Surrogate-model predictions

Formula & Space group & System & Functional & Remark & Result \\
\hline
monoclinic HfO2 & P21/c & In occupying one Hf site and one Li atom in place of a host Hf atom side by side & surrogate HSE06 & - & pair binding energy for a Fermi level at mid-gap -0.49 eV \\
rock-salt MgO & - & F_O-Te_O complex & ML-HSE06 & - & binding energy for E_F pinned at mid-gap 0.32 eV \\
wurtzite AlN & - & first-neighbour pair formed by an extra Cl atom between lattice sites and Te on the N sublattice & ML-estimated HSE06 & shallow levels aren't counted & transition level below conduction band (+3/+2) 5.56 eV \\
TaN & - & Sb_Ta with a neighbouring V_Ta, WC-type & estimated r2SCAN & - & migration enthalpy 3.5 eV \\
wurtzite ZnO & - & S at an O site next to Sn replacing a Zn atom & ML-HSE06 & - & binding energy evaluated at the conduction band's bottom -0.01 eV \\
diamond cubic Si & - & As_Si-Be_Si complex & ML-HSE06 & - & binding energy (positive if they attract) (Fermi level at the conduction band's bottom) 1.12 eV \\
2H-WSe2 & P63/mmc & first-neighbour pair formed by the Ag_W substitutional defect and an empty W lattice site & ML-HSE06 & - & reaction energy gain for Ag_W(+1) + v_W(0) → Ag_W–v_W(+1) 1.71 eV \\
HfZrO4 & Pc & phosphorus atom occupying an oxygen site next to zinc in place of one hafnium atom, an ordered alloy & surrogate HSE06 & shallow levels aren't counted & transition level below conduction band (+3/+1) 2.93 eV \\
4H-SiC & - & nearest-neighbor pair of a Cu atom at an interstitial site and Cl replacing a C atom & ML-predicted HSE06 & - & binding energy with the Fermi level at the valence band's top -1.13 eV \\
C & Fd-3m & Na_i interstitial beside an extra, interstitial C atom & estimated HSE06 & shallow levels aren't counted & transition level above valence band (0/-1) 3.5 eV \\
monoclinic ZrO2 & P21/c & Sn substituting for Zr next to Y on the Zr site & ML-predicted HSE06 & shallow levels aren't counted & ε(+1/0) above the valence band maximum 0.36 eV \\
β-Ga2O3 & - & interstitial Cr atom paired with F at a site normally held by O at nearest-neighbour distance & estimated HSE06 & shallow levels aren't counted & +3/+2 thermodynamic level (from VBM) 2.37 eV \\
theta-Al2O3 & - & S in place of one O atom paired with interstitial C & ML-HSE06 & - & binding energy of the neutral pair 0.39 eV \\
bixbyite In2O3 & - & interstitial N atom, q = -1 & ML-r2SCAN & - & diffusion barrier 1.73 eV \\
crystalline InGaZnO4, with Ga and Zn ordered in rows & - & Ge_Ga-Ga_i pair & estimated HSE06 & shallow levels aren't counted & energy of the +4/+2 transition above the valence band top 2.03 eV \\
cuprite Cu2O & - & complex of the Sc_Cu substitutional defect and a single Ti atom replacing Cu at nearest-neighbour separation & ML-estimated HSE06 & - & binding energy with the Fermi level at the valence band's top -1.39 eV \\
LaAlO3 & - & interstitially diffusing N [+3], rhombohedral & estimated r2SCAN & - & migration enthalpy 0.95 eV \\
alpha-Ge & - & complex of one Bi atom in place of a host Ge atom and Co at an interstitial site at nearest-neighbour separation & ML-HSE06 & - & energy lowering upon pairing, Bi_Ge(+1) + Co_i(+1) + 2 e⁻ → Bi_Ge–Co_i(0) -0.09 eV \\
hexagonal La2O3 & - & O vacancy next to a Ni_i interstitial & ML-estimated HSE06 & - & fixed-charge binding energy for v_O(+2) + Ni_i(+1) → v_O–Ni_i(+3) 0.05 eV \\
zinc-blende GaP & F-43m & substitutional F on the P site and Sb substituting for Ga on neighbouring sites & estimated HSE06 & - & association energy for F_P(-2) + Sb_Ga(0) → F_P–Sb_Ga(-2) 1.62 eV \\
orthorhombic Si2N2O & - & nearest-neighbor pair of calcium in place of one silicon atom and a B_Si substitution & ML-estimated HSE06 & - & pair binding energy for a Fermi level at mid-gap -0.77 eV \\
wurtzite BeO & - & substitutional F on the O site and Mg occupying one Be site on neighbouring sites & estimated HSE06 & shallow levels aren't counted & distance of the +1/-1 level below the conduction band 2.39 eV \\
α-quartz SiO2 & - & Ag_Si substitution next to Nb at a Si site & ML-estimated HSE06 & - & reaction energy gain for Ag_Si(0) + Nb_Si(+1) → Ag_Si–Nb_Si(+1) 0.94 eV \\
β-Si3N4 & - & substitutional C on the N site next to K at an interstitial site & ML-predicted HSE06 & - & binding energy, neutral complex from neutral partners 4.34 eV \\
hafnon, HfSiO4 & - & nitrogen in place of one oxygen atom beside a Cd_Si substitution & surrogate HSE06 & - & complex binding energy for total charge +3 4.53 eV \\
2H-MoS2 & P63/mmc & In atom occupying a Mo site paired with a vacancy on the Mo site & ML-HSE06 & - & reaction energy gain for In_Mo(-1) + v_Mo(0) → In_Mo–v_Mo(-1) 0.97 eV \\
fluorite CaF2 & - & P replacing a F atom paired with Sb on the Ca site & ML-estimated HSE06 & - & binding energy of the pair in charge state +7 -1.65 eV \\
Sc2O3 & Ia-3 & As on O moving with a neighbouring V_O carrying total charge +1, bixbyite & estimated HSE06 & - & migration barrier 2.61 eV \\
zinc-blende GaAs & - & nearest-neighbor pair of S at an As site and substitutional K on the Ga sublattice & ML-estimated HSE06 & - & binding energy in the neutral charge state 2.03 eV \\
wurtzite GaN & P63mc & single Cu interstitial directly beside one Cd atom in place of a host Ga atom & ML-predicted HSE06 & - & neutral binding energy 3.54 eV \\
CdTe & - & Sr atom at an interstitial site in charge state +2, zinc-blende & estimated r2SCAN & - & migration barrier 1.11 eV \\
zinc-blende InP & F-43m & S_P-Be_i pair & ML-predicted HSE06 & - & defect-pair binding energy for S_P(+1) + Be_i(0) → S_P–Be_i(+1) 0.22 eV \\